Tl2Cd2Se2S (C2/m); ML-r²SCAN + SOC; spin-splitting coefficient αVB 0.000 eV Å
F22 O4 Os5 Ti5 (Cm); ML-r²SCAN + SOC; spin-splitting coefficient αVB 0.095 eV Å
Sr2YTaO6 (C2/m); ML-r²SCAN + SOC; spin-splitting coefficient αVB 0.000 eV Å
Ba2Mg3Sn3Sb6P4 (P21); ML-r²SCAN + SOC; spin-splitting coefficient αVB 0.387 eV Å
Cl1 In1 Te1 (P2₁/c); ML-r²SCAN + SOC; spin-splitting coefficient αVB 0.000 eV Å
As2 B1 Ga1 (I4̄2d); ML-r²SCAN + SOC; spin-splitting coefficient αVB 0.137 eV Å
Br3 Cs1 K2 (P3̄m1); ML-r²SCAN + SOC; spin-splitting coefficient αVB 0.000 eV Å
FeAs2 (Pnnm); ML-r²SCAN + SOC; spin-splitting coefficient αVB 0.000 eV Å
Na3RbSn2O6 (C2/m); ML-r²SCAN + SOC; spin-splitting coefficient αVB 0.000 eV Å
F13 Hf2 Rb5 (C2/m); ML-r²SCAN + SOC; spin-splitting coefficient αVB 0.000 eV Å
Ge1 In2 Pd2 S6 (P2₁/c); ML-r²SCAN + SOC; spin-splitting coefficient αVB 0.000 eV Å
Er1 Nb1 O6 Sr2 (Pn3̄); ML-r²SCAN + SOC; spin-splitting coefficient αVB 0.000 eV Å
O1 Se2 Zr1 (P2₁/m); ML-r²SCAN + SOC; spin-splitting coefficient αVB 0.000 eV Å
Cs6 Li3 O4 Pa3 Se8 (P2/m); ML-r²SCAN + SOC; spin-splitting coefficient αVB 0.000 eV Å
Ca7Nb8CuAg2PbF56 (P1); ML-r²SCAN + SOC; spin-splitting coefficient αVB 0.061 eV Å
Cs2 F7 K1 Mg2 (I4/mmm); ML-r²SCAN + SOC; spin-splitting coefficient αVB 0.000 eV Å
Ba2 O6 Ta1 Y1 (Pn3̄); ML-r²SCAN + SOC; spin-splitting coefficient αVB 0.000 eV Å
Cu1 S5 Sb2 Sc1 (Cmc2₁); ML-r²SCAN + SOC; spin-splitting coefficient αVB 0.082 eV Å
C₁₂H₁₂W₂O₄Ca₂ (C2/c); ML-r²SCAN + SOC; spin-splitting coefficient αVB 0.000 eV Å
C₁₁H₁₆Cl₄ (P2₁); ML-r²SCAN + SOC; spin-splitting coefficient αVB 0.080 eV Å
Tl2H2S (R-3m); ML-r²SCAN + SOC; spin-splitting coefficient αVB 0.000 eV Å
Ba2LaInSe5 (Cmc21); ML-r²SCAN + SOC; spin-splitting coefficient αVB 0.118 eV Å
Cs3AlSe2 (R-3c); ML-r²SCAN + SOC; spin-splitting coefficient αVB 0.000 eV Å
BaAs2O6 (P21212); ML-r²SCAN + SOC; spin-splitting coefficient αVB 0.080 eV Å
As19 H15 N1 O2 Zn1 (Pna2₁); ML-r²SCAN + SOC; spin-splitting coefficient αVB 0.108 eV Å
Ca5MgO6 (C2/m); ML-r²SCAN + SOC; spin-splitting coefficient αVB 0.000 eV Å
Cu1 Mg1 S6 Si2 (C2/c); ML-r²SCAN + SOC; spin-splitting coefficient αVB 0.000 eV Å
CdSnSbAs (Cc); ML-r²SCAN + SOC; spin-splitting coefficient αVB 0.783 eV Å
CsLi2ICl2 (Cmcm); ML-r²SCAN + SOC; spin-splitting coefficient αVB 0.000 eV Å
Gd2 K3 O12 V3 (C2/c); ML-r²SCAN + SOC; spin-splitting coefficient αVB 0.000 eV Å
Br1 Cl4 Cs2 F1 Li2 Na2 (P1); ML-r²SCAN + SOC; spin-splitting coefficient αVB 0.090 eV Å
O8 Rb1 Se2 Tl1 (R3̄); ML-r²SCAN + SOC; spin-splitting coefficient αVB 0.000 eV Å